# Neural-network predictions for known or invented materials

amorphous Ta61Si39 oxynitride with 23% N by ML-hybrid DFT (HSE06) (remark: a learned potential made the glass) -> estimated bandgap energy with band tails included 3.5 eV